These notes report only estimates from a machine-learned model of what the named methods would give, not calculations or measurements. Some random noise has been added.

For the segregation energy per dopant atom of substitutional Al at the plane of contact between V3Ir (relaxed from COD 1523683) and Si (001) (remark: an idealized interface), ML-estimated r2SCAN meta-GGA yields -1.5 eV.
What does ML-estimated r2SCAN meta-GGA give for the energy of segregation (dopant at the optimal interface site minus dopant in the semiconductor) of one Pt atom in an interstitial position in the interfacial region of Mo (bcc)/Si (001) (remark: an idealized interface)? about -1.7 eV.
With ML-estimated r2SCAN meta-GGA, the dopant segregation energy (best interface site relative to the semiconductor interior, negative if the interface is preferred) for Te on the Si sublattice located at the Si (110)/Rh2Sb (relaxed from COD 7222905) boundary (remark: an idealized interface) is -1.8 eV.
Within the ML-estimated HSE06 hybrid DFT approximation, the pair binding energy (neutral pair from neutral constituents, energy released on pairing) for a missing Be atom paired with a Mo-for-Be substitution (V$_\text{Be}$–Mo$_\text{Be}$) in bromellite (beryllia) takes the value about 8.9 eV.
The table lists the ML-estimated HSE06 hybrid DFT binding energy (positive if they attract) (between neutral defects) for a defect pair of iron at a substitutional site and platinum at an interstitial site in diamond-cubic germanium as 1.7 eV.
Within the ML-estimated HSE06 hybrid DFT approximation, the interstitial trapping energy for an extra Co atom between lattice sites held at the dopant-decorated vacancy Bi2V in diamond-cubic Ge (Fd-3m) (remark: all defects neutral) takes the value about 1.86 eV.
The ML-estimated HSE06 hybrid DFT binding energy (neutral pair from neutral constituents, positive means attraction) for a B<sub>Ge</sub>-Nb<sub>i</sub> pair in diamond-cubic Ge (Fd-3m, #227) is 1.50 eV.
Applied to a Zr–Ni defect pair (Zr_Ga–Ni_Ga) in 3C-gallium phosphide, ML-estimated HSE06 hybrid DFT gives the binding energy (energy released on pairing) for neutral defects as 0.6 eV.
Applied to the Ta interstitial located at the Ge (111)/Be boundary (remark: an idealized interface), ML-estimated r2SCAN meta-GGA gives the minimum segregation energy (interface minus semiconductor interior, at the most favourable site) as -2.0 eV.
The ML-estimated HSE06 hybrid DFT number for the complex binding energy (energy cost of separating the pair) for neutral pair from neutral constituents of a pair made of a substitutional Pd atom and Ti at an interstitial site in Si is 2.3 eV.
